Properties predicted by machine learning for real and hypothetical materials (not simulated directly).

Crystal & Symmetry & Functional & Resistivity–mean free path product (ρλ) [×10⁻¹⁶ Ω m²] \\
\hline
Sr3Ag2P3 & No. 63 & ML-r²SCAN+rVV10 & 52 \\
ZrTa10Zn2Ru6 & Fd-3m & ML-DFT (r2SCAN) & 29 \\
Ca2SnPbAs & No. 11 & ML-r²SCAN+rVV10 & 34 \\
Sr3Ca4ZnGa3 & P1 & ML-DFT (r2SCAN) & 53 \\
La6RhAu2N & No. 146 & ML-DFT (r2SCAN) & 41 \\
Y2CoNi3Ge4 & No. 146 & ML-DFT (r2SCAN) & 18 \\
La7TlSi4Pd & P4/mmm & ML-DFT (r2SCAN) & 38 \\
Hg2PtAl & No. 99 & ML-DFT (r2SCAN) & 13 \\